Task: estimate the ML-r2SCAN+rVV10 with HSE06 band edges result for F-43m CuBr(110) on Fddd Sc2Se3(001).
Answer: conduction offset (film less substrate) 0.82 eV

Q: What does ML-r2SCAN+rVV10 with HSE06 band edges give for cubic SiC₂N₄(100) grown on rhombohedral AgInO₂(011̄2)?
A: The conduction offset (film less substrate) is 3.37 eV.